According to ML-r2SCAN+rVV10, monolayer antimonene on Ag(111) has a unrelaxed work of separation of 0.90 J/m².

According to ML-r2SCAN+D4, the (20-1) surface of SnAs (C2/m) has an ionization energy of 5.06 eV.

According to ML-r2SCAN+U, orthorhombic Co₂GaO₄ (Imma) has a predicted band gap of 1.89 eV.

At the ML-r2SCAN+rVV10 level, orthorhombic TlCl₃ (Pnnm) (remark: without LO-TO splitting) shows a highest zone-center phonon frequency of 291 cm-1.

At the ML-r2SCAN, averaged at 300 K, over all directions level, monoclinic La₂MgO₄ (C2/m) shows a mean hole mass of 2.76 mₑ.

At the ML-r2SCAN+rVV10 level, Pm-3m NdB6(111) on R-3m As(0001) (remark: this method failed a lab check) shows a work of separation of 0.55 J/m².

According to ML-r2SCAN on a learned potential's paths, hydrogen vacancy diffusion in β-Cd₂(OH)₃Cl (ion charge: 2, path: the easiest) has a migration barrier of 0.69 eV.

According to ML-DFT-r2SCAN, the interface between Ru₂P and GaP(110) has an interface energy of 0.76 J/m².